orthorhombic Ti₃Pd₄Bi₂Sb₂ [P2₁2₁2₁] by ML-r2SCAN → electron polaron mass 0.88 m_e
triclinic Ba₂Te₃ [P1̄] by ML-r2SCAN → electron polaron mass 0.61 m_e
triclinic Sr₃Sc₄Cu₃AgSe₁₁ [P1̄] by ML-r2SCAN → electron polaron mass 1.15 m_e
tetragonal NaGaF₄ [I4̄2m] by ML-r2SCAN → electron polaron mass 1.67 m_e
tetragonal ScIn(VO₄)₂ [I4̄m2] by ML-r2SCAN → electron polaron mass 3.13 m_e
monoclinic Sr₃B₃N₅ [C2/c] by ML-r2SCAN → electron polaron mass 0.83 m_e
trigonal Zn₄SnPbO₈ [P3m1] by ML-r2SCAN → electron polaron mass 0.257 m_e
BiGaO3 [R3c] by ML-r2SCAN → electron polaron mass 0.78 m_e
orthorhombic SrGdAgS₃ [Cmcm] by ML-r2SCAN → electron polaron mass 1.53 m_e
rhombohedral ordered Zn₀.₄Cd₀.₆GeO₃ [R3̄] by ML-r2SCAN → electron polaron mass 0.337 m_e
monoclinic CaMgP₂O₇ [P2₁/c] by ML-r2SCAN → electron polaron mass 0.90 m_e
Sc6WO12 [R-3] by ML-r2SCAN → electron polaron mass 14.0 m_e
triclinic FrNa₂Al₆Tl₃F₂₄ [P1] by ML-r2SCAN → electron polaron mass 8.7 m_e
monoclinic BaMg(BO₃)F [Cm] by ML-r2SCAN → electron polaron mass 1.12 m_e
rhombohedral KRbLaSbPt₂ [R3̄m] by ML-r2SCAN → electron polaron mass 0.69 m_e
CsRb3Pt2Cl8 [Cmcm] by ML-r2SCAN+rVV10 and r2SCAN → electron polaron mass 3.88 m_e
monoclinic CsAgCl₂ [C2/c] by ML-r2SCAN+rVV10 and r2SCAN → electron polaron mass 0.90 m_e
orthorhombic Sc₂TaMnNb₂O₁₂ [P2₁2₁2] by ML-r2SCAN → electron polaron mass 6.1 m_e
monoclinic ordered Ga₀.₅Al₀.₅PO₄ [C2] by ML-r2SCAN → electron polaron mass 0.88 m_e
orthorhombic Ca₄MgSi₂N₆ [Fddd] by ML-r2SCAN → electron polaron mass 0.70 m_e
tetragonal NaGaTe₂ [I4/mcm] by ML-r2SCAN+rVV10 and r2SCAN → electron polaron mass 0.253 m_e
Sr2BP2Br [R-3m] by ML-r2SCAN → electron polaron mass 1.02 m_e
monoclinic Sr₂IrTaO₆ [C2/m] by ML-r2SCAN → electron polaron mass 0.82 m_e
orthorhombic AlTiSiO₅ [Pnma] by ML-r2SCAN → electron polaron mass 8.7 m_e
orthorhombic Cs₂BeTe₂ [Cmc2₁] by ML-r2SCAN+rVV10 and r2SCAN → electron polaron mass 1.04 m_e
triclinic C₁₆H₁₂O [P1̄] by ML-r2SCAN → electron polaron mass 4.9 m_e
monoclinic ordered Ag₃Sn₀.₄Ge₀.₆F₇ [C2/c] by ML-r2SCAN → electron polaron mass 1.29 m_e
K2Nb3SbO11 [C2/c] by ML-r2SCAN → electron polaron mass 3.98 m_e
Bi(HSO3)(SO3) [Cc] by ML-r2SCAN+rVV10 and r2SCAN → electron polaron mass 4.1 m_e
trigonal Cd₅Ta₄O₁₅ [P3̄c1] by ML-r2SCAN → electron polaron mass 0.63 m_e
rhombohedral NaHfThScO₆ [R3̄c] by ML-r2SCAN → electron polaron mass 3.23 m_e
orthorhombic CsYBeSe₃ [Cmcm] by ML-r2SCAN → electron polaron mass 0.91 m_e